Machine-learning estimates for real and hypothetical materials (not simulated directly).

Sc₃La₄Al₂ (space group P3̄m1, No. 164) by ML-r2SCAN => elastic constant (C12) 28 GPa
Y₃TiGe₄Te₁₁ (space group P1, No. 1) by ML-r2SCAN => elastic constant (C12) 17 GPa
BaNi₂GeBi (space group I4mm, No. 107) by ML-r2SCAN => elastic constant (C12) 26 GPa
Mg₄Co₄SiSnGe₂ (space group R3̄m, No. 166) by ML-r2SCAN => elastic constant (C12) 66 GPa
MgTiCo₂ (space group P4/mmm, No. 123) by ML-r2SCAN => elastic constant (C12) 54 GPa
Ra₄FeMoO₈ (space group R3̄m, No. 166) by ML-r2SCAN+U => elastic constant (C12) 71 GPa
CuRh₄Pt₅ (space group Im3̄m, No. 229) by ML-r2SCAN => elastic constant (C12) 197 GPa
La3Mg9Zn2Mo9Pt8 (space group Imma) by ML-r2SCAN => elastic constant (C12) 88 GPa
Ta₅Ru₄Rh (space group P4/mmm, No. 123) by ML-r2SCAN => elastic constant (C12) 190 GPa
Fe8NiAs8Rh7 (space group F-43m) by ML-r2SCAN => elastic constant (C12) 132 GPa
LaBi2O4Br (space group P4/mmm) by ML-r2SCAN => elastic constant (C12) 83 GPa
ErNi₄P₂ (space group P4₂/mnm, No. 136) by ML-r2SCAN => elastic constant (C12) 137 GPa
Sr₃S₂N₂ (space group P2₁/m, No. 11) by ML-r2SCAN => elastic constant (C12) 32 GPa
BaMg₂In₆Ni₂ (space group Cmm2, No. 35) by ML-r2SCAN => elastic constant (C12) 34 GPa
Ta₂Si₃Sn₂S₃ (space group I4/mmm, No. 139) by ML-r2SCAN => elastic constant (C12) 71 GPa
Rb₂LiScBr₆ (space group P2₁/c, No. 14) by ML-r2SCAN+rVV10 => elastic constant (C12) 15 GPa